Predictions of a model fitted to DFT for materials that may not exist (not simulated directly):

Formula; Method; Remark; Work of separation [J/m²]
Fm-3m Ni(111) on Pmc21 ScAlN2(100) [wurtzite (11-20)]; ML-r2SCAN+rVV10; this method failed a lab check; 2.5